These calculated values have been blurred a little, so none is exact

| formula | space group | case | functional | remark | result |
|---|---|---|---|---|---|
| WC-type TaN | - | diffusing O interstitials | approximate r2SCAN | In r2SCAN a form with the displaced host atom further from the guest, or the host further rearranged, lies up to 2.0 eV below the lowest compact form | migration enthalpy (along [0 0 1]) 4.37 eV |
| MgO | Fm-3m | interstitial Pd atoms [+2], rock-salt | approximate r2SCAN | - | hopping barrier for long-range diffusion (in all three dimensions) 0.83 eV |
| InP | F-43m | Hf_int carrying total charge +2, zinc-blende | approximate r2SCAN | - | migration barrier (in all three dimensions) 1.63 eV |
| YF3 | Pnma | 0 state of interstitial Co atoms, orthorhombic, unpaired electrons: 1 | approximate r2SCAN | - | migration barrier (along [0 1 0]) 0.24 eV |
| La2O3 | P-3m1 | Mo migration by the interstitial mechanism, hexagonal, charge +2 | approximate r2SCAN | The lowest form's or the saddle's largest moves, in the smaller cell and then in HSE06, add up to over 0.8 Å, so HSE06's value is less sure; If the spin changes on the way, to 2 unpaired electrons, the barrier in r2SCAN could be as low as 2.43 eV; If the spin changes on the way, to 2 unpaired electrons, the barrier in HSE06 could be as low as 2.43 eV | kinetic barrier to long-range diffusion (within the (0 0 1) plane) 2.79 eV |
| SnO | P4/nmm | interstitial Na atoms in the +1 charge state, tetragonal | approximate r2SCAN | - | migration enthalpy (within the (0 0 1) plane) 0.2 eV |
| SiC | - | Ag interstitial [+1], 4H | approximate HSE06 | - | migration barrier (within the (0 0 1) plane) 0.3 eV |
| InGaZnO4 | - | Be in interstitial configuration carrying total charge +2, ordered crystalline | approximate HSE06 | - | hopping barrier for long-range diffusion (along [0 1 0]) 1.55 eV |
| Al | - | Cr on Al moving with a neighbouring V_Al, fcc | approximate r2SCAN | The lowest form has the vacancy as far from the guest as the definition allows, so they may repel, and be kept together only by the definition | hopping barrier for long-range diffusion (in all three dimensions) 1.47 eV |
| TiO2 | I41/amd | 0 state of interstitially diffusing Ar, anatase | approximate r2SCAN | - | activation energy for migration (in all three dimensions) 0.74 eV |
| LiTaO3 | R3c | Si in interstitial configuration in the +2 charge state, rhombohedral | approximate HSE06 | - | kinetic barrier to long-range diffusion (in all three dimensions) 3.15 eV |
| ZnS | F-43m | substitutional N on the S sublattice diffusing with a S vacancy carrying total charge -1, zinc-blende | approximate r2SCAN | The lowest form's or the saddle's largest moves, in the smaller cell and then in HSE06, add up to over 0.8 Å, so HSE06's value is less sure | migration barrier (in all three dimensions) 3.61 eV |
| zinc-blende BAs | - | Ni(i) in charge state 0 | approximate r2SCAN | - | migration enthalpy (in all three dimensions) 0.91 eV |
| zinc-blende ZnTe | - | H interstitial, q = +1 | approximate HSE06 | - | energy barrier for diffusion (excluding formation) (in all three dimensions) 0.21 eV |
| BeO | - | interstitial Cl atom carrying total charge -1, wurtzite | approximate r2SCAN | - | rate-limiting migration barrier (in all three dimensions) 2.35 eV |
| monoclinic HfO2 | - | interstitial Ni atom in the +2 charge state | approximate HSE06 | At the highest saddle the closed shell isn't the lowest electronic state; If the spin changes on the way, to 2 unpaired electrons, the barrier in r2SCAN could be as low as 3.27 eV; If the spin changes on the way, to 2 unpaired electrons, the barrier in HSE06 could be as low as 3.10 eV | diffusion barrier (within the (1 0 0) plane) 3.45 eV |
| zinc-blende GaP | - | vacancy-assisted S on P sites (with V_P) with charge +2 | approximate r2SCAN | The guest and the vacancy have formal charges of one sign, so they may repel, and be kept together only by the definition | rate-limiting migration barrier (in all three dimensions) 2.29 eV |
| YOF | R-3m | P_int, q = +5, rhombohedral | approximate r2SCAN | r2SCAN's barrier changed by -0.77 eV from the smaller supercell to the larger, so it may not be converged in the cell's size; In r2SCAN another form that isn't compact lies up to 0.1 eV below the one that the barrier counts from; In r2SCAN the search met a form with two or more host atoms on other elements' sites, 4.0 eV under the path's top; The r2SCAN search in 96 sites also met a path whose top is at only about 1.8 eV; The lowest form's or the saddle's largest moves, in the smaller cell and then in HSE06, add up to over 0.8 Å, so HSE06's value is less sure | hopping barrier for long-range diffusion (within the (0 0 1) plane) 2.15 eV |
| MoS2 | P63/mmc | Na(i)^+1, bulk 2H | approximate r2SCAN | r2SCAN's barrier changed by -0.16 eV from the smaller supercell to the larger, so it may not be converged in the cell's size | migration energy (within the (0 0 1) plane) 1.47 eV |